Crystal & Space group & Case & Method & Remark & Result \\
\hline
a-Si$_{0.58}$Al$_{0.22}$Zr$_{0.14}$Ti$_{0.06}$O$_{x}$ & - & - & ML-r2SCAN meta-GGA & a learned potential made the glass & static dielectric constant 6.34 \\
NbB$_{2}$(10$\bar{1}$1)/Co$_{2}$Si(100) interface, lattice match 4 & - & - & ML-r2SCAN+rVV10 & this method failed a lab check & work of separation 4.43 J/m² \\
Nb4Co4Si7 & I4/mmm & (101) surface & ML-r2SCAN meta-GGA & - & work function 4.58 eV \\
BaCd$_{2}$Cl$_{6}$ & P$\bar{3}$1m, trigonal & (0001)-oriented surface & ML-r2SCAN meta-GGA & - & surface energy 0.20 J/m² \\
BeS(111)B on AgI(110) & - & - & ML-r2SCAN+rVV10 with HSE06 band edges & - & valence offset (film less substrate) -0.65 eV \\
Al13Cu5Mo3 & Pmma & - & ML-r2SCAN meta-GGA & - & plasma frequency 2.55 eV \\
Ga$_{7}$TcSi$_{8}$O$_{28}$ & Cmmm, orthorhombic & - & ML-r2SCAN meta-GGA & - & predicted band gap 1.39 eV \\
LaCF & C2/m & - & ML-r2SCAN meta-GGA & - & shear modulus 38.4 GPa \\